## Pm-3m YMg (100) on top of P2$_1$3 RhSi (100)
ML-r2SCAN+rVV10 results
remark: this method failed a lab check
interface separation energy: 3.17 J/m2